# Machine-learning estimates

According to ML-r2SCAN+rVV10, rhombohedral TlDySe2 in R-3m, #166 (at 300 K) has a lattice thermal conductivity along [001] of 1.26 W m-1 K-1.
At the ML-r2SCAN+rVV10 level, Ag2ZnGeSe4 in I-4 shows a largest phonon band gap of 37 cm-1.
According to ML-r2SCAN, orthorhombic HgBeS2 in Pmc2_1, #26 has a max. thickness-mode k² of 0.81 %.